## La2Zn3In7Ga3Pt4 [Pmm2]
ML-r²SCAN results
energy width ΔE of the hyperbolic window: 0.000 eV

## Sr2Pd4Ge3Si [P-4m2]
ML-r²SCAN results
energy width ΔE of the hyperbolic window: 0.000 eV

## MgZn2Ga [Cmcm]
ML-r²SCAN results
energy width ΔE of the hyperbolic window: 0.000 eV

## Ti2BSn2 [C2/m]
ML-r²SCAN results
energy width ΔE of the hyperbolic window: 0.000 eV

## CaTaTb4Al2 [P-6m2]
ML-r²SCAN results
energy width ΔE of the hyperbolic window: 0.000 eV

## AuScTe3 [Pnma]
ML-r2SCAN+rVV10 results
energy width ΔE of the hyperbolic window: 0.008 eV

## Ba4Ca2Mn3Zn26 [Cmcm]
ML-r²SCAN results
energy width ΔE of the hyperbolic window: 0.000 eV

## Mg2Pd2Zn3 [C2/m]
ML-r²SCAN results
energy width ΔE of the hyperbolic window: 0.000 eV

## Sr3YbHg3GeF24 [R-3m]
ML-r²SCAN results
energy width ΔE of the hyperbolic window: 0.175 eV

## LaAuGa [P63/mmc]
ML-r²SCAN results
energy width ΔE of the hyperbolic window: 0.000 eV

## CaGa5 [P6/mmm]
ML-r²SCAN results
energy width ΔE of the hyperbolic window: 0.000 eV

## SrLaCu2 [P4/mmm]
ML-r²SCAN results
energy width ΔE of the hyperbolic window: 0.000 eV

## Ca5Mg12Cu2Ag5Sb3 [P1]
ML-r²SCAN results
energy width ΔE of the hyperbolic window: 0.000 eV

## Sr2Hg6In [P-3m1]
ML-r²SCAN results
energy width ΔE of the hyperbolic window: 0.000 eV

## Sc3NiRh2Al3 [P-62m]
ML-r²SCAN results
energy width ΔE of the hyperbolic window: 0.000 eV

## Nb3Ga7 [C2/m]
ML-r²SCAN results
energy width ΔE of the hyperbolic window: 0.000 eV